Sr2RuP4 in #43 by ML-r2SCAN+rVV10 and r2SCAN => maximum longitudinal piezoelectric stress coefficient 0.30 C m⁻²